Estimated by a model fitted to DFT

Within surrogate r²SCAN+rVV10, Ni2Ge(100) [Pnma] grown on ZrPtGe(001) [Pnma] is found to have a work of separation of 3.2 J/m².

TiSi2(010) [Fddd] grown on Ge4As2Te7(0001) [R-3m] was studied in surrogate r²SCAN+rVV10 (remark: this method failed a lab check: work of separation), where its work of separation equals 1 J/m².

Within surrogate r²SCAN+rVV10, HfMo2(100) [Fd-3m] grown on VB(010) [Cmcm] is found to have a work of separation of 4.9 J/m².

Within surrogate r²SCAN+rVV10, AlSb(111)B [F-43m] grown on BaMg2P2(0001) [P-3m1] is found to have a work of separation of 1.1 J/m².

Ti2O3(11-20) [R-3c] grown on Zr2Ni(101) [I4/mcm] was studied in surrogate r²SCAN+rVV10, where its work of separation equals 2.6 J/m².

Within surrogate r²SCAN+rVV10, CuAu(101)/Zr-ended SrZrO3(010) (remark: this method failed a lab check: a work of adhesion's change between two substrates) is found to have a work of separation of 1.1 J/m².

Within surrogate r²SCAN+rVV10, Fm-3m Rb2O(100) on Pnma BaI2(100) is found to have a work of separation of 0.3 J/m².

Within surrogate r²SCAN+rVV10, CuAu(101)/Ti-ended CaTiO3(010) (remark: this method failed a lab check: a work of adhesion's change between two substrates) is found to have a work of separation of 0.9 J/m².

Within surrogate r²SCAN+rVV10, PtSe2(0001) [P-3m1] grown on BaH2(100) [Pnma] (remark: this method failed a lab check: work of separation) is found to have a work of separation of 0.5 J/m².

Within surrogate r²SCAN+rVV10, Ti2N(111) [P4_2/mnm] grown on BiOF(001) [P4/nmm] (remark: this method failed a lab check: work of separation) is found to have a work of separation of 2.4 J/m².

Zr5Te4(100) [I4/m] grown on ScS(100) [Fm-3m] was studied in surrogate r²SCAN+rVV10, where its work of separation equals 0.5 J/m².

TaNi2(112) [I4/mmm] grown on NiSi2(111) [Fm-3m] was studied in surrogate r²SCAN+rVV10, where its work of separation equals 4.4 J/m².